| Crystal | Space group | Functional | Atomization energy per atom [eV per atom] |
|---|---|---|---|
| K5Sr3Mg2I15 | P1 | ML-r2SCAN | 2.9 |